# Surrogate-model predictions for real and hypothetical materials (not calculations)

[ML-r²SCAN+rVV10] Pm-3m PrCd(110) on P4/nmm LaOF(100), fit 2 (remark: this method failed a lab check): separation work = 1.25 J m⁻²
[ML-r²SCAN+rVV10] trigonal ZrTe2 (0001) grown on hexagonal BaAgSb (11-20), fit 3 (remark: this method failed a lab check): separation work = 0.54 J m⁻²
[ML-r²SCAN+rVV10] tetragonal VNi3 (112) grown on pyrite-type PdAs2 (111) (remark: this method failed a lab check): separation work = 3.22 J m⁻²
[ML-r²SCAN+rVV10] rhombohedral InGaZnO4 (11-20) grown on L-Mg2NF (001) (remark: this method failed a lab check): separation work = 1.65 J m⁻²
[ML-r²SCAN+rVV10] tetragonal Nb3Si2 (111) grown on rhombohedral SrZrN2 (10-14) (remark: this method failed a lab check): separation work = 2.01 J m⁻²
[ML-r²SCAN+rVV10] P42/nmc ZrO2(101) on P-3m1 Li2CeN2(0001) (remark: this method failed a lab check): separation work = 1.14 J m⁻²
[ML-r²SCAN+rVV10] Fm-3m Rh(111) on C2/m As2Te3(001) (remark: this method failed a lab check): separation work = 2.47 J m⁻²
[ML-r²SCAN+rVV10] hexagonal Pt2Si3 (10-10) grown on cubic ScB12 (100) (remark: this method failed a lab check): separation work = 2.75 J m⁻²
[ML-r²SCAN+rVV10] Fm-3m NaF(100) on I-42d MgSiAs2(100) (remark: this method failed a lab check): separation work = 0.28 J m⁻²
[ML-r²SCAN+rVV10] α-Al (100) grown on monoclinic Ta2Te3 (20-1) (remark: this method failed a lab check): separation work = 0.50 J m⁻²
[ML-r²SCAN+rVV10] Fm-3m SrF2(111) on Fm-3m CaF2(111) (remark: this method failed a lab check): separation work = 0.84 J m⁻²
[ML-r²SCAN+rVV10] orthorhombic SnS (100) grown on cubic InP (110) (remark: this method failed a lab check): separation work = 0.38 J m⁻²
[ML-r²SCAN+rVV10] Im-3m Mo(111) on Fm-3m K2Pt(111) (remark: this method failed a lab check): separation work = 1.71 J m⁻²
[ML-r²SCAN+rVV10] P63/m Si3N4(10-10) on P42/mnm MgTa2O6(100) (remark: this method failed a lab check): separation work = 2.04 J m⁻²
[ML-r²SCAN+rVV10] trigonal MgO2H2 (0001) grown on C-type Lu2O3 (110) (remark: this method failed a lab check): separation work = 1.08 J m⁻²
[ML-r²SCAN+rVV10] tetragonal VNi3 (101) grown on cubic LaAlO3 (110) (remark: this method failed a lab check): separation work = 2.48 J m⁻²